Machine-learning estimates, not calculations

With surrogate HSE06, we obtain for F substituting for N next to the V_N defect in wurtzite GaN an association energy for F_N(0) + v_N(0) → F_N–v_N(0) of 0.84 eV.
With ML-predicted HSE06, we obtain for the I_O-Sr_La complex in A-La2O3 (remark: shallow levels aren't counted) a E(+2/0) − E_VBM of 1.1 eV.
With ML-predicted r2SCAN, we obtain for Ge atom at an interstitial site carrying total charge +4 in zinc-blende BAs a long-range migration barrier of 2.71 eV.
Calculations on a vacant O site and Ti on the Ge sublattice on neighbouring sites in rutile GeO2 with ML-estimated HSE06 (remark: shallow levels aren't counted) yield a thermodynamic +2/0 level above the valence band of 2.64 eV.
With estimated HSE06, we obtain for the Cu_i-Cu_i complex in silicon a binding energy (positive if they attract) (between neutral defects) of 0.63 eV.
With ML-estimated HSE06, we obtain for Ag on C's site next to Al on C's site in cubic diamond (C) a binding energy with the Fermi level at the valence band's top of 5.03 eV.
With surrogate HSE06, we obtain for the Cu_Hf-Cu_i pair in monoclinic HfO2 a binding energy (positive if they attract) (Cu_Hf(-3) + Cu_i(-1) → Cu_Hf–Cu_i(-4)) of 0.32 eV.
With ML-HSE06, we obtain for a complex of N in place of one O atom and a F atom at an interstitial site in HfZrO4 (Pc) (an ordered alloy) an energy lowering upon pairing, N_O(-1) + F_i(-1) → N_O–F_i(-2) of 0.01 eV.
With surrogate r2SCAN, we obtain for the +2 state of Hf on interstitial sites in zinc-blende ZnS a diffusion barrier of 1.33 eV.
With estimated HSE06, we obtain for a nearest-neighbor pair of S substituting for O and a Re atom occupying a Ga site in β-Ga2O3 an energy released by the reaction Re_Ga(+3) + S_O(0) → Re_Ga–S_O(+3) of -0.27 eV.
With ML-predicted HSE06, we obtain for a nearest-neighbor pair of an O vacancy and Be at an In site in bixbyite In2O3 an equilibrium binding energy at the conduction band's bottom of 1.66 eV.
Calculations on the Ag_Zr-Mg_Zr complex in baddeleyite (ZrO2) with ML-predicted HSE06 yield a binding energy (positive if they attract) (Ag_Zr(-1) + Mg_Zr(0) → Ag_Zr–Mg_Zr(-1)) of 1.04 eV.
With ML-estimated HSE06, we obtain for substitutional Na on the Si site and the C_O substitutional defect on neighbouring sites in alpha-quartz SiO2 (P3221) (remark: shallow levels aren't counted) an energy of the -1/-2 transition above the valence band top of 5.76 eV.
With ML-estimated HSE06, we obtain for the P_Mg-V_Mg pair, q = -1 in rock-salt MgO a migration energy of 2.73 eV.
With ML-estimated HSE06, we obtain for S in place of one Mo atom paired with an extra, interstitial Cu atom in bulk 2H-MoS2 (remark: shallow levels aren't counted) a transition level above valence band (0/-1) of 0.82 eV.
Calculations on Ru_i in the +3 charge state in rhombohedral YOF with ML-estimated r2SCAN yield a migration energy of 2.25 eV.
With ML-estimated HSE06, we obtain for Re_Sn + V_Sn complex carrying total charge -1 in rutile SnO2 a migration enthalpy of 3.94 eV.
With ML-estimated HSE06, we obtain for substitutional Se on the Si site and N at an interstitial site on neighbouring sites in 4H-SiC (remark: shallow levels aren't counted) a transition level above valence band (0/-1) of 2.53 eV.
With ML-estimated HSE06, we obtain for Li at an interstitial site immediately neighbouring a single H interstitial in germanium a binding energy (positive if they attract) (between neutral defects) of 1.44 eV.
With ML-estimated r2SCAN, we obtain for the O_As–V_As complex, q = +2 in GaAs (F-43m) (zinc-blende) a long-range migration barrier of 2.48 eV.
With ML-estimated HSE06, we obtain for the 1NN complex of a vacant Ga site with one Y atom in place of a host Ga atom in zinc-blende GaSb (remark: shallow levels aren't counted) a CBM-referenced depth of ε(0/-1) of 0.72 eV.
With ML-predicted HSE06, we obtain for As on O's site next to La on Sn's site in litharge-type SnO a fixed-charge binding energy (q = 0) of 0.44 eV.
With ML-HSE06, we obtain for La on Sr's site next to Si on O's site in antiferrodistortive SrTiO3 (remark: shallow levels aren't counted) a ε(0/-1) referenced to the valence band edge of 2.76 eV.
With estimated HSE06, we obtain for W on the Zn site paired with a Zn vacancy in the -1 charge state in zinc-blende ZnSe a migration energy of 1.97 eV.